Rough figures, taken from calculations and perturbed at random

formula & space group & system & functional & remark & result \\
\hline
monoclinic HfO2 & P21/c & one Sr atom in place of a host Hf atom next to the Zr_Hf substitutional defect & approximate HSE06 & the host may rearrange around Sr_Hf(0) & association energy for Sr_Hf(0) + Zr_Hf(0) → Sr_Hf–Zr_Hf(0) -0.33 eV \\
4H-SiC & - & P_Si substitutional defect directly beside S occupying one C site & approximate HSE06 & - & pair binding energy for a Fermi level at mid-gap -0.98 eV \\